Surrogate-model predictions

crystal	symmetry	system	functional	hopping barrier for long-range diffusion [eV]
SiC	P63mc	Cr interstitial carrying total charge +2, 4H	ML-predicted r2SCAN	3.12